Surrogate-model predictions for possibly hypothetical materials (not calculations)

When rutile RuO2 (100) grown on rhombohedral YOF (01-12), fit 2 is calculated with ML-r2SCAN+rVV10 (remark: this method failed a lab check), the work of separation is 1.2 J/m².
When Ga5 In1 Sc6 (Immm) is calculated with ML-DFT-r2SCAN, the plasma frequency is 3.3 eV.
We ran ML-r2SCAN+rVV10 on S7H7ClTe (Pc) and found that its formation energy is -0.2 eV per atom.
We ran ML-DFT-r2SCAN on Ba1 O16 Ta6 (Amm2) and found that its hole mass is 2.6 m_e.
When Cs3 Er2 H9 (R-3c) is calculated with ML-r2SCAN and r2SCAN+rVV10, the static dielectric constant is 8.
When the Al0.9375Ga0.0625As0.125P0.875–GaAsP (68.75% P) heterointerface (substrate: GaAs(001)) is calculated with ML-HSE06 with spin–orbit coupling (remark: this method failed a lab check), the hole barrier from the first layer into the second is -0.6 eV.
When interstitial H in LuVO4 (I41/amd) is calculated with ML-DD-RSH-CAM (remark: further charges may be stable), the transition level above valence band (+1/0) is 3.3 eV.
When BaTi2Bi2 (P4/mbm) is calculated with ML-DFT-PBEsol, the predicted band gap is 0.0 eV.
When the hexagonal TaS2 (0001)/hexagonal WSe2 (0001) interface is calculated with ML-r2SCAN+rVV10 with HSE06 band edges (remark: this method failed a lab check), the electron barrier is 1.4 eV.
We ran ML-r2SCAN, quasi-harmonic to first order on Co1 Nb4 P1 (P42/mcm) and found that its mean linear thermal expansion at 300 K by r2SCAN is 7 10⁻⁶/K.
We ran ML-r2SCAN+rVV10 with HSE06 band edges on the cubic BaS (100)/zinc-blende ZnTe (110) interface and found that its valence offset (film less substrate) is -1.1 eV.
When a Mo dopant on a Nb site in diniobium pentoxide (C2/c) is calculated with ML-r2SCAN with HSE06 band edges (remark: further charges may be stable), the transition level above valence band (0/-1) is 3.6 eV.
When the perovskite GdScO3 (100)/tetragonal Ca4As2O (101) interface is calculated with ML-r2SCAN+rVV10 with HSE06 band edges (remark: 4f levels left out), the valence offset (film less substrate) is -3.2 eV.
When Ca2ZnRuO6 (F-43m) is calculated with ML-DFT-HSE06, the predicted band gap is 0.1 eV.
When AsI3 (2L) is calculated with ML-r2SCAN+rVV10 (remark: this method failed a lab check), the work of separation is 0.21 J/m².
When the S1 Se3 Si1 (0001) surface (P-31m) is calculated with ML-r2SCAN+rVV10, the ionization potential is 5.7 eV.